| Formula | Symmetry | System | Theory | E_f (close antisite pair) [eV] |
|---|---|---|---|---|
| AlCu2La2 | C2/c | pair of Al_Cu and Cu_Al antisite defects, charge: 0 | ML-r2SCAN | 0.51 |
| Ga3V13 | Amm2 | V–Ga exchange defect, charge: 0 | ML-r2SCAN | 0.34 |
| MgNb2O6 | C2/m | pair of Mg_Nb and Nb_Mg antisite defects, charge: 0 | ML-r2SCAN | 1.77 |
| Al3Au4Ba4Si | C2/m | pair of Au_Si and Si_Au antisite defects, charge: 0 | ML-r2SCAN | 0.06 |